1. Th₃CPN (P3̄m1): ML-DFT-r2SCAN optical reflectivity R at 450 nm 32 %
2. Ba₂Pt₂GaSn₃ (Cm): ML-DFT-r2SCAN electronic density of states at the Fermi level N(EF) 0.42 per eV per atom
3. FeGeAs₂ (I4̄2d): ML-r2SCAN+rVV10 bulk modulus −V(∂P/∂V) 75 GPa
4. Ca2NdMgNi6As5 (I4/m): ML-DFT-r2SCAN unscreened free-carrier plasma energy ħω_p 3.1 eV